Estimates, from a fitted model

Each compound, then its ML-estimated volume per atom [Å³]
Y<sub>2</sub>SnS<sub>5</sub>: 20.6
Y<sub>9</sub>Bi<sub>16</sub>Cl<sub>3</sub>: 28.3
BaMnCl6: 25.0
Fe$_4$SmS$_8$: 18.25
Li<sub>3</sub>Si<sub>0.08</sub>P<sub>0.92</sub> (P6<sub>3</sub>/mmc, No. 194): 15.02
KSmSe<sub>2</sub>: 29.9
LiInCl<sub>4</sub>: 24.8
BaIn<sub>2</sub>Si<sub>2</sub>: 26.4
Cs4Ba2N5O10: 20.2
Ba<sub>3</sub>La<sub>3</sub>LuSi<sub>2</sub>O<sub>13</sub>: 15.46
GaNdSe3: 24.9
P-1 Gd8Re2H17BrN2O8: 11.92
ZnPtH3: 9.29
Sr<sub>9</sub>C<sub>6</sub>IBr<sub>2</sub>N<sub>2</sub> (P-1, No. 2): 24.4
CsScP<sub>4</sub>O<sub>12</sub>: 14.80
CaGeAu<sub>2</sub>: 19.92
Sr<sub>5</sub>V<sub>0.02</sub>Nb<sub>3.98</sub>Se<sub>15</sub>: 25.5
ErO6OsSr2: 13.60
Cs2Zn3S4: 25.8
Ba<sub>2</sub>H<sub>2</sub>SO<sub>5</sub>F<sub>2</sub>: 14.05
TbH<sub>6</sub>C<sub>10</sub>N<sub>2</sub>O<sub>8</sub>: 10.69
RbPrO<sub>2</sub>: 18.94
Zn<sub>3</sub>Ag<sub>2</sub>Ni<sub>2</sub>: 13.90
BMnAg2F7: 13.28